Predictions of a model fitted to DFT for materials that may not exist (not first-principles results).

ML-r2SCAN+U run on (42-3) PbCo7F16 surface in C2, monoclinic, from the bulk band edges finished: ionization potential (IP) = 6.91 eV
ML-r²SCAN run on (010) Hf4As3PN12 surface in C2, monoclinic, from the bulk band edges finished: ionization potential (IP) = 5.48 eV
ML-r2SCAN+U run on (100) Ti2SnO6 surface in P42/mnm, tetragonal, from the bulk band edges finished: ionization potential (IP) = 8.04 eV
ML-r²SCAN run on LiVWO6 in P-1, (01-1) surface, from the bulk band edges finished: ionization potential (IP) = 8.64 eV
ML-HSE run on (10-17) YCl3 surface in R-3c, rhombohedral, from the bulk band edges finished: ionization potential (IP) = 9.37 eV
ML-HSE run on (111) Sc2Ti2O7 surface in C2/m, monoclinic, from the bulk band edges finished: ionization potential (IP) = 7.76 eV
ML-HSE run on (01-12) RbAsP2O7 surface in P3m1, trigonal, from the bulk band edges finished: ionization potential (IP) = 8.27 eV
ML-HSE run on (001) ReO2 surface in Pbca, orthorhombic, from the bulk band edges finished: ionization potential (IP) = 6.42 eV
ML-HSE run on (11-23) La6AmO12 surface in R-3, rhombohedral, from the bulk band edges finished: ionization potential (IP) = 6.03 eV
ML-HSE run on (112) BaSr2MgH2O5 surface in P-4m2, tetragonal, from the bulk band edges finished: ionization potential (IP) = 5.06 eV
ML-HSE run on (21-34) Sc3GaO6 surface in R-3, rhombohedral, from the bulk band edges finished: ionization potential (IP) = 7.05 eV
ML-r2SCAN+U run on Cs2Y2Fe2SnO8 in P1, (001) surface, from the bulk band edges finished: ionization potential (IP) = 2.06 eV